formula & symmetry & system & functional & remark & result \\
\hline
film of NbCr2 on AlGaN2(0001) & - & - & ML-r2SCAN with HSE06 band edges & this method failed a lab check & electron barrier 1.30 eV \\
monoclinic Sr4Al6O12Te & Cc, no. 9 & - & ML-r²SCAN & - & electronic permittivity by r2SCAN 3.06 \\
orthorhombic Sr4Ba2O7 & Cmmm, no. 65 & (1 1 0) face & ML-r²SCAN & - & ionization energy 3.14 eV \\
2L-Sb2SeS2 & - & - & ML-r2SCAN+rVV10 & this method failed a lab check & work of separation 0.287 J/m² \\
amorphous Nb0.8Ta0.2O2.5 on monolayer WS2 & - & - & ML-r2SCAN with hybrid band edges & a learned potential made the glass; this method failed a lab check & electron barrier -0.01 eV \\
orthorhombic SrMn2Be6 & Immm, no. 71 & - & ML-r²SCAN & - & predicted band gap 0.00 eV \\
cubic Cs2RbAsCl6 & Fm-3m, no. 225 & - & ML-r2SCAN+rVV10 & - & hole mass 2.84 m_e \\
hexagonal LuCo4B & P6/mmm, no. 191 & - & ML-r²SCAN & - & phonon-limited resistivity at 300 K 31.4 μΩ cm \\
monoclinic Ba2N2S & C2/c, no. 15 & - & ML-HSE & - & predicted band gap 1.22 eV \\
orthorhombic MnRh2Al8 & Cmce, no. 64 & - & ML-r²SCAN & - & plasma frequency 2.67 eV \\
trigonal La2O3(0001)/KPrTe2(10-14) interface & - & - & ML-r2SCAN+rVV10 & this method failed a lab check & work of separation 0.69 J/m² \\
monoclinic AlV17N9 & Cm, no. 8 & - & ML-r²SCAN & - & shear modulus 140 GPa \\